Neural-network predictions (not calculations):

[ML-r²SCAN+rVV10] TiSe2(0001)/TiSi(210): contact potential = 1.02 eV
[ML-r²SCAN+rVV10] ThP(100)/FeCo(110): contact potential = -2.06 eV
[ML-r²SCAN+rVV10] NdTe(100)/LaZn5(0001): contact potential = -1.54 eV
[ML-r²SCAN+rVV10] PrH2(110)/V3S(110), lattice match 3: contact potential = -1.81 eV
[ML-r²SCAN+rVV10] NdSe(100)/YNi2(111): contact potential = -1.20 eV
[ML-r²SCAN+rVV10] Fm-3m VN(100) on P-3m1 NiTe2(0001): contact potential = -0.95 eV
[ML-r²SCAN+rVV10] Rh(110)/W2C(010): contact potential = -0.07 eV
[ML-r²SCAN+rVV10] Ti9Se2(010)/In(101): contact potential = 0.02 eV
[ML-r²SCAN+rVV10] tetragonal MoO2(001)/TiO(201): contact potential = 1.53 eV
[ML-r²SCAN+rVV10] CoAl(110)/Ni3Sn4(100): contact potential = 0.65 eV
[ML-r²SCAN+rVV10] I41/amd Sn(110) on Im-3m W(100), fit 2: contact potential = 0.15 eV
[ML-r²SCAN+rVV10] WN(10-10)/Pt3Ge(211): contact potential = -0.22 eV
[ML-r²SCAN+rVV10] TiN(100)/Nb3Sn(111): contact potential = -0.83 eV
[ML-r²SCAN+rVV10] P-6m2 NbN(10-12) on Fm-3m Au(100): contact potential = -1.18 eV
[ML-r²SCAN+rVV10] Cu3Al(100)/Ag3Sn(100): contact potential = 0.36 eV
[ML-r²SCAN+rVV10] SrGa4(103)/InTe(100): contact potential = -0.57 eV
[ML-r²SCAN+rVV10] I41/amd Mo2N(001) on Fm-3m HfC(100): contact potential = -0.44 eV
[ML-r²SCAN+rVV10] Ni2B(101)/tetragonal MoO2(001): contact potential = 0.77 eV
[ML-r²SCAN+rVV10] TiSi(110)/MoP2(010): contact potential = -0.84 eV
[ML-r²SCAN+rVV10] NbO(100)/TiSi(110), lattice match 4: contact potential = -0.90 eV
[ML-r²SCAN+rVV10] Pm-3m HoTl(110) on Fd-3m LiZn(111): contact potential = 0.82 eV
[ML-r²SCAN+rVV10] Au(111)/NiAl(110): contact potential = 0.34 eV
[ML-r²SCAN+rVV10] TiSe2(0001)/Ti2GaC(0001): contact potential = 0.78 eV
[ML-r²SCAN+rVV10] YGa2(11-20)/Ru(0001): contact potential = -0.81 eV
[ML-r²SCAN+rVV10] MnBi(10-10)/Hf(10-11): contact potential = 0.46 eV
[ML-r²SCAN+rVV10] CoSn2(110)/Ni(100): contact potential = -0.56 eV
[ML-r²SCAN+rVV10] MnPt(101)/Th(111): contact potential = 1.34 eV
[ML-r²SCAN+rVV10] LaPb3(111)/MgAu(110): contact potential = -0.56 eV
[ML-r²SCAN+rVV10] HgIn(01-12)/Pt3Ge2(101): contact potential = -1.08 eV
[ML-r²SCAN+rVV10] ScB2(10-11)/Pm(0001), lattice match 2: contact potential = 0.40 eV
[ML-r²SCAN+rVV10] Co2FeAl(110)/Mo3Te4(10-11): contact potential = -0.18 eV
[ML-r²SCAN+rVV10] Ni3Ge(110)/NbSb2(10-1): contact potential = -0.48 eV